Values estimated by a neural network for real and hypothetical materials (not first-principles results)

When β-Al0.25In0.25Ga1.5O3/β-Al1.25Ga0.75O3 on β-AlIn0.25Ga0.75O3(001) is calculated with an ML model of a dielectric-dependent hybrid+SOC (remark: this method failed a lab check), the VBM of β-Al0.25In0.25Ga1.5O3 relative to β-Al1.25Ga0.75O3 is 0.22 eV.
When BePd deposited on Si(001), with Ca segregation is calculated with ML-DFT (r2SCAN), the interfacial energy is 0.45 J/m².
We ran ML-DFT (r2SCAN) on Ce4O4S4Ti (space group C2/m) and found that its predicted E_gap is 0.00 eV.
We ran ML-DFT (r2SCAN) on crystalline SnY on amorphous ZrO2 with 7 O/nm² between them (remark: a learned potential made the glass) and found that its work of separation W_sep without relaxation is 3.61 J/m².
When Ag2F5O16V8Zn4 (space group P-1) is calculated with ML-DFT (r2SCAN), the predicted E_gap is 0.06 eV.
We ran ML-DFT (r2SCAN) on a-HfO2 covered by largely disordered Zr3Pt (remark: a learned potential made the glass; this method failed a lab check) and found that its metal gate effective work function is 3.56 eV.
When PbFCl-type BaHBr(001)/tetragonal K2PtCl4(201) is calculated with ML-r²SCAN+rVV10 with HSE06 band edges, the VBM of BaHBr relative to K2PtCl4 is 0.47 eV.
We ran ML-DFT (r2SCAN) on amorphous H94Mg6 oxynitride with 43% N (remark: a learned potential made the glass) and found that its εs is 6.28.
We ran ML-r²SCAN+rVV10 on B–Te–S glass (12 at.% B, 76 at.% Te and 12 at.% S) (remark: a learned potential made the glass) and found that its energy of formation is 0.00 eV atom⁻¹.
We ran an ML model of a learned potential on lanthanum gallium magnesium oxide glass (Ga/(La+Ga+Mg) = 0.33, Mg/(La+Ga+Mg) = 0.2) and found that its ρ_mass is 5.13 g/cm³.
When silicon niobium oxide glass (Nb/(Si+Nb) = 0.12) is calculated with ML-DFT (r2SCAN) (remark: a learned potential made the glass), the εs is 4.51.
We ran ML-DFT (r2SCAN) on CASN (CaAlSiN3) (space group Cc) and found that its ε(0) is 10.9.
When cesium magnesium trichloride (CsMgCl3) (space group R-3m) is calculated with ML-r²SCAN+U+rVV10 (remark: without LO-TO splitting), the highest Γ-point phonon frequency is 341 1/cm.
When amorphous Al48W31Ge21 oxide is calculated with ML-r²SCAN+rVV10 (remark: a learned potential made the glass), the E is 65 GPa.
We ran ML-DFT (r2SCAN) on Mn3Pu2Ti (space group P-6m2) and found that its bulk modulus B0 is 60 GPa.
When N2Ta4Zn (space group Cmcm) is calculated with ML-DFT (r2SCAN), the electrical resistivity at 300 K is 52 μΩ·cm.
We ran ML-r²SCAN with HSE06 band edges on ErSi deposited on F-terminated diamond(111) (remark: this method failed a lab check; 4f levels left out) and found that its Ec − EF at the interface is 0.50 eV.
When Zr2Cu deposited on InAlP2(110) is calculated with ML-DFT (r2SCAN), the interfacial energy is -1.05 J/m².
When amorphous Ni56Hf28Y16 oxide is calculated with ML-DFT (r2SCAN) (remark: a learned potential made the glass), the εs is 16.6.
We ran ML-r²SCAN+rVV10 with HSE06 band edges on a Zn-on-Fe antisite (Zn_Fe) in CdFe2Se4Zn (space group I-42m) (at the chemical potential limit most favorable to the defect) (remark: further charges may be stable) and found that its defect formation energy with EF halfway between the VBM and CBM is 0.36 eV.
When BiK2NbO6 (space group R3) is calculated with ML-hybrid DFT (HSE06), the predicted E_gap is 2.98 eV.
When C32Rb6Te9 (space group Pmm2) is calculated with ML-DFT (r2SCAN), the electrical resistivity at 300 K is 16.5 μΩ·cm.
We ran ML-r²SCAN+rVV10 on tetragonal CdZnTe2(100) [zincblende (110)] on a cubic CaO(100) substrate (remark: this method failed a lab check) and found that its work of separation is 0.36 J/m².
We ran ML-r²SCAN+rVV10 with HSE06 band edges on R-3m RbNdS2(10-14) on P-3m1 MgI2(0001) (remark: 4f levels left out) and found that its VBM of RbNdS2 relative to MgI2 is 1.65 eV.
When the dilute limit of S doping in indium (In) (space group I4/mmm) is calculated with ML-DFT (r2SCAN), the solution energy relative to the elemental solute is 0.11 eV.
We ran ML-r²SCAN with HSE06 band edges on a Ga vacancy (V_Ga) in chalcopyrite GaInSb2 (at the chemical potential limit most favorable to the defect) (remark: further charges may be stable) and found that its defect formation energy with EF halfway between the VBM and CBM is 1.70 eV.
We ran ML-r²SCAN+rVV10 on As2F18PbXe3 (space group C2/m) and found that its predicted E_gap is 3.30 eV.
When HfMn4Se5Te (space group I-42d) is calculated with ML-r²SCAN+rVV10, the average linear thermal expansion coefficient at 300 K is 4.6 10⁻⁶/K.
When Ga-terminated 211 MAX-structured Ti2GaC(0001) with an Ir(001) overlayer is calculated with ML-r²SCAN+rVV10 (remark: this method failed a lab check), the work of separation is 5.07 J/m².
When H12N8O4 (space group P-1) is calculated with ML-r²SCAN+rVV10, the CBM effective mass is 4.3 m_0.
When the dilute limit of Al doping in molybdenum (Mo) (space group Im-3m) is calculated with ML-DFT (r2SCAN), the solution energy relative to the elemental solute is -0.65 eV.
We ran ML-DFT (r2SCAN) on the dilute limit of Cr doping in calcium (Ca) (space group P63/mmc) and found that its solution energy relative to the elemental solute is 1.04 eV.